Estimated by a model fitted to DFT

Within ML-predicted DFT (r2SCAN), vacancy-assisted diffusion of substitutional Ba on C sites in 4H-silicon carbide in P6_3mc (2+ charge state) is found to have a migration barrier of 5.26 eV.